Estimates, from a fitted model

Columns: ML-estimated total thermal conductivity [W/(m K)]; ML-estimated Young's modulus [GPa]
La0.08Ce0.92Br3: 0.74 34.8
Ta0.2Nb1.8Se3: 1.72 116
Ge1 O6 Sr8: 1.40 95
Ag2 Ge1 Rh2 Se6: 0.56 60
CaMg1.25Cd0.75Sb2: 2.26 65
CuNSeTb: 4.12 115
ZrCu4.58Ag0.42: 17.8 165
As2 Li3 Nd1: 2.88 100
Co1 I1 Ta1: 3.39 67
Ag1 K1 S1: 1.07 41.0
Sc1.79Sm0.21Si2O7: 5.8 204
Br6 Cl3 In2 Rb3 [#164]: 0.53 17.0
Ag2 Ba1 Sn1 Te4 [#23]: 0.50 32.0
Au2 Cl3 I6 Rb3: 0.414 15.1
Al0.33Ga0.67N: 32.7 293
Lu3 S4: 9.0 100